Calculated results with some random noise added

[approximate hybrid DFT (HSE06)] α-quartz silica, vacancy–lithium complex (V_Si–Li_i) (remark: the host may rearrange around v_Si–Li_i(-1)): (−/2−) charge transition level above the VBM = 4.1 eV
[approximate hybrid DFT (HSE06)] 4H-silicon carbide (P63mc, no. 186), chlorine incorporated on the carbon sublattice (Cl_C): (3+/2+) charge transition level above the VBM = 1.56 eV
[approximate hybrid DFT (HSE06)] HfZrO4 (Pc), Al on Hf's site next to Sc on Hf's site, an ordered alloy (remark: the host may rearrange around Al_Hf–Sc_Hf(0)): (0/2−) charge transition level above the VBM = 1.93 eV
[approximate hybrid DFT (HSE06)] α-alumina (R-3c, no. 167), copper in an interstitial position (Cu_i): (3+/2+) charge transition level above the VBM = 0.8 eV